Machine-learning estimates, not calculations

I-42d CuBSe2(101) on P4/nmm WO3(001) by ML-predicted r²SCAN+rVV10 -> interfacial work of separation 0.64 J m-2